Ti7VSi8O28 (C2) was studied in ML-r²SCAN+U, where its vibrational free energy F_vib at T = 50 K equals 89.5 meV atom⁻¹.